Crystal & Functional & Remark & CBO (AlSb − GaAs0.5625Sb0.4375) [eV] \\
\hline
GaAs0.5625Sb0.4375/AlSb (substrate: Ge(110)) & ML-HSE06 + spin-orbit coupling & this method failed a lab check & -0.24 \\